At the ML-r2SCAN+rVV10 level, bilayer InS (remark: this method failed a lab check) shows a work of separation W_sep of 0.244 J m⁻².